Surrogate-model predictions

HfO2 (space group Pca21), Pd migration by the interstitial mechanism, polar orthorhombic, charge +3
functional: ML-r2SCAN meta-GGA
migration barrier: 2.49 eV

aluminium nitride (space group P63mc, hexagonal), P interstitial migration, wurtzite, singly positive
functional: ML-r2SCAN meta-GGA
migration barrier: 1.16 eV